Machine-learning estimates, not calculations

The complex formed by a substitutional fluorine impurity at the carbon site and a substitutional sulfur impurity at the carbon site (F_C–S_C) in 4H-SiC (space group P6₃mc, no. 186) was studied in surrogate HSE06 (remark: shallow levels aren't counted), where its trap depth Ec − Et (3+/2+) equals 1.29 eV.